Learned estimates of DFT results for real and hypothetical materials.

We ran ML-r2SCAN meta-GGA on the (001) surface of HfTiSi2 (P21/m) and found that its surface energy is 2.0 J m⁻².
When the (10-17) surface of KScTe2 (R-3m) is calculated with ML-r2SCAN meta-GGA, the surface energy is 0.3 J m⁻².
When the (010) facet of monoclinic Cl6NaTl2Y (P2_1/c) is calculated with ML-r2SCAN+rVV10, the surface energy is 0.3 J m⁻².
When the (11-20) surface of Ge4SiSb3 (R3m) is calculated with ML-r2SCAN+rVV10, the surface energy is 0.8 J m⁻².
We ran ML-r2SCAN meta-GGA on the (10-10) facet of hexagonal CoFe2Ni2Te (P6_3/m) and found that its surface energy is 0.7 J m⁻².
When the (0001) facet of hexagonal B6LiMoNb (P6_3/mmc) is calculated with ML-r2SCAN meta-GGA, the surface energy is 2.0 J m⁻².
We ran ML-r2SCAN meta-GGA on the (301) facet of tetragonal Cr2N3Ti3 (I4/mmm) and found that its surface energy is 1.8 J m⁻².
When the (0001) facet of hexagonal N4Tl3U2Zr4 (P-6m2) is calculated with ML-r2SCAN meta-GGA, the surface energy is 0.5 J m⁻².
When the (410) facet of cubic GaRaSi (P2_13) is calculated with ML-DFT (PBEsol), the surface energy is 0.6 J m⁻².
We ran ML-r2SCAN meta-GGA on the (3-2-12) surface of Li2Ni3Pt10 (R-3) and found that its surface energy is 1.7 J m⁻².
When the (10-11) facet of rhombohedral Co2O8Pt3 (R-3m) is calculated with ML-r2SCAN+U, the surface energy is 1.3 J m⁻².
We ran ML-r2SCAN meta-GGA on the (101) surface of Mg4InGa7Te16 (P1) and found that its surface energy is 0.4 J m⁻².